amorphous Hf0.8Y0.2O1.9 on GaN
functional: ML-r²SCAN with hybrid band edges
remark: a learned potential made the glass; this method failed a lab check
electron barrier: 1.81 eV

Al3 Ga1 Sb4(110) slab [P-43m, no. 215]
functional: ML-r²SCAN+rVV10
surface energy: 0.75 J/m²

Nb1 Ni3 Se5 [Pnma, no. 62]
functional: ML-DFT-HSE06
predicted band gap: 0.00 eV

NaMgPO4 [P-1], Mg vacancy, in the growth that favours it most
functional: ML-r²SCAN with HSE06 band edges
remark: further charges may be stable
formation energy with Fermi level in mid gap: 0.27 eV